# Neural-network predictions for known or invented materials

Crystal	Method	Remark	⟨CN_cation⟩
Ti0.61Hf0.22Si0.13Ta0.04O2.02 glass	ML-r2SCAN+rVV10	a learned potential made the glass	5.55
aluminum boron lanthanum hafnium oxynitride glass (B/(Al+B+La+Hf) = 0.28, La/(Al+B+La+Hf) = 0.25, Hf/(Al+B+La+Hf) = 0.17, N/(N+O) = 0.31)	ML-r2SCAN+rVV10	a learned potential made the glass	4.85
Mg0.63Si0.2Hf0.17O1.37 glass	ML-r2SCAN+rVV10	a learned potential made the glass	4.94
amorphous Zn32Ge31Sb29Ga8 oxide	ML-r2SCAN+rVV10	a learned potential made the glass	4.71
amorphous Sn65Ga17Al11As7 oxide	ML-r2SCAN+rVV10	a learned potential made the glass	5.52
amorphous Al71Si29 oxynitride with 13% N	ML-r2SCAN+rVV10	a learned potential made the glass	4.34
Hf0.35La0.23Ta0.23Si0.19O2 glass	ML-r2SCAN+rVV10	a learned potential made the glass	5.96
amorphous W56Te30Pb14 oxide	ML-r2SCAN+rVV10	a learned potential made the glass	5.08
silicon yttrium magnesium oxynitride glass (Y/(Si+Y+Mg) = 0.22, Mg/(Si+Y+Mg) = 0.15, N/(N+O) = 0.47)	ML-r2SCAN+rVV10	a learned potential made the glass	4.63
silicon phosphorus oxynitride glass (P/(Si+P) = 0.44, N/(N+O) = 0.31)	ML-r2SCAN+rVV10	a learned potential made the glass	4.00
amorphous Zr46Al29Hf25 oxide	ML-r2SCAN+rVV10	a learned potential made the glass	5.97
amorphous Hf58Ba42 oxynitride with 50% N	ML-r2SCAN+rVV10	a learned potential made the glass	5.56
Bi0.59Al0.41O1.5 glass	ML-r2SCAN+rVV10	a learned potential made the glass	4.77
amorphous Ge43Ti26Ga26Y5 oxide	ML-r2SCAN+rVV10	a learned potential made the glass	4.72
Al0.38Y0.37Si0.25O1.63 glass	ML-r2SCAN+rVV10	a learned potential made the glass	5.10
In0.59Ga0.27Si0.14O1.57 glass	ML-r2SCAN+rVV10	a learned potential made the glass	5.11